Surrogate-model predictions

Formula; Theory; Remark; Ideal work of separation [J m-2]
R3m Sb2TeSe2(0001) on P63mc InN(0001)A; ML-estimated r²SCAN+rVV10; -; 0.78
P4_2/m PdS(001)/P4/nmm PbClF(001); ML-estimated r²SCAN+rVV10; -; 0.45
P6_3/mmc Pt2B(0001)/Pm-3m LuMg(100); ML-estimated r²SCAN+rVV10; -; 4.54
P-6m2 WC(10-11)/Pbam Bi2Al4O9(010); ML-estimated r²SCAN+rVV10; this method failed a lab check: work of separation; 1.62
Na(110)/YTaO4(−111) interface; ML-estimated r²SCAN+rVV10; this method failed a lab check: a work of adhesion's change between two substrates; 0.57
Ce(001)/Ni2B(101) interface; ML-estimated r²SCAN+rVV10; this method has passed no lab check, and failed one on pairs that react; 3.9
Fd-3m YNi2(100) on Fd-3m LaNi2(110); ML-estimated r²SCAN+rVV10; -; 2.9
I41/a CaZnF4(112) on R-3m Bi2Te3(0001); ML-estimated r²SCAN+rVV10; -; 0.26
Mg(0001)/V-terminated V2AlC(0001) interface; ML-estimated r²SCAN+rVV10; this method has passed no lab check, and failed one on pairs that react; 2.74
P-6m2 WC(11-20)/Pnma Sr2Ge(100); ML-estimated r²SCAN+rVV10; this method failed a lab check: work of separation; 2
Fm-3m ThP(100)/P-4m2 InGaSb2(001) [zincblende (100)]; ML-estimated r²SCAN+rVV10; this method failed a lab check: work of separation; 1.13
Fm-3m NiSi2(110)/Fm-3m K2S(110); ML-estimated r²SCAN+rVV10; this method failed a lab check: work of separation; 0.75
I4/mmm WSi2(101)/R-3m CaCN2(01-12); ML-estimated r²SCAN+rVV10; this method failed a lab check: work of separation; 0.63
Cmcm NiB(010)/Pnnm CuSe2(010); ML-estimated r²SCAN+rVV10; -; 1.08
Fd-3m YPt2(111)/C2/m NbTe2(20-1); ML-estimated r²SCAN+rVV10; -; 1.84
Cmcm ZrSi2(021) on Cmcm InPO4(001); ML-estimated r²SCAN+rVV10; this method failed a lab check: work of separation; 1.7
P42/nmc HgI2(001) on Cmce Ba5Sb4(201); ML-estimated r²SCAN+rVV10; -; 1.13
P63/mmc Ti2InN(0001) on I4/mmm TiH2(101); ML-estimated r²SCAN+rVV10; -; 3.95
P-3m1 Tm2O2S(01-11) on I4/mmm Rb2HgO2(001); ML-estimated r²SCAN+rVV10; -; 0.27
R-3m PdCoO2(01-15) on R-3 MgPdF6(01-12); ML-estimated r²SCAN+rVV10; this method failed a lab check: work of separation; 1.47
P-3m1 NiTe2(0001)/Cmcm NiB(010); ML-estimated r²SCAN+rVV10; -; 1.27
P42/mnm MoO2(101) on P-6m2 LiPd(0001); ML-estimated r²SCAN+rVV10; -; 2.75
P2/c ScTaO4(110)/Pbcn MgNb2O6(110); ML-estimated r²SCAN+rVV10; -; 1.4
Pnma Ir2Si(010)/P-3m1 Ti2O(0001); ML-estimated r²SCAN+rVV10; -; 5.81
Im-3m Ta(110)/Pnma Pd3B(001); ML-estimated r²SCAN+rVV10; -; 4.28
I4_1md NbAs(101)/Ccce AuSn4(010); ML-estimated r²SCAN+rVV10; -; 1.72
P6_3/mmc Hf3Al3C5(0001)/P6_3/mmc Li3As(0001); ML-estimated r²SCAN+rVV10; this method failed a lab check: work of separation; 1.09
Pm-3m YAg(100) on Pnma Cr3C2(001); ML-estimated r²SCAN+rVV10; -; 3.5
P6/mmm ZrB2(10-11) on R3m BaTiO3(11-20); ML-estimated r²SCAN+rVV10; this method failed a lab check: work of separation; 1.61
Pm-3m YMg(110)/Fd-3m MgSc2S4(110); ML-estimated r²SCAN+rVV10; this method failed a lab check: work of separation; 1.58
Pnma Ca3AsN(100)/Fm-3m Tl2PtCl6(110); ML-estimated r²SCAN+rVV10; -; 1.28
P6_3/m Nb3Se4(10-10)/Cmcm Nb2B3(010); ML-estimated r²SCAN+rVV10; -; 2.32